# ML estimates for materials that may not exist (not simulated directly)

compound, space group, system, method, remark, valence band maximum below the vacuum level [eV]
monoclinic Sn₃Tl₂O₇, #11, (102) surface, ML-r2SCAN+rVV10, -, 5.58
monoclinic Cu₂Ge₃O₈, #12, (112̄) surface, ML-r2SCAN+U, -, 7.15
monoclinic BaAgBS₃, #14, (101̄) surface, ML-r2SCAN, -, 4.78
orthorhombic Nd₂Cu₃Ge₂PdO₁₀, #59, (113) surface, ML-r2SCAN, 4f levels left out, 4.99
cubic Mn₃ZnLi₂O₈, #212, (100) surface, ML-r2SCAN, -, 5.69
orthorhombic Cu₂GeSe₃, #62, (010) surface, ML-r2SCAN, -, 4.95
Ba3Si2As4, C2/c, (001) surface, ML-r2SCAN+rVV10, -, 3.89
orthorhombic Cr₂BiRhO₆, #26, (120) surface, ML-r2SCAN, -, 4.59
ZnGeSeO6, P42nm, (110) surface, ML-r2SCAN, -, 7.80
monoclinic Ba₂BO₃Br, #8, (010) surface, ML-r2SCAN, -, 4.90
monoclinic C₂H₄O₂TeS, #7, (010) surface, ML-r2SCAN+rVV10, -, 5.52
CaY2HfSe6, P21/c, (100) surface, ML-r2SCAN, -, 5.54